amorphous Hf31Ti25Ni23La21 oxide by ML-r²SCAN (remark: a learned potential made the glass) → static dielectric constant 21.3